CaP₂S₆ (space group C2/c) / ML-r2SCAN meta-GGA / universal anisotropy 2.7
As₂BaIrPd (space group P4/nmm) / ML-r2SCAN meta-GGA / universal anisotropy 0.4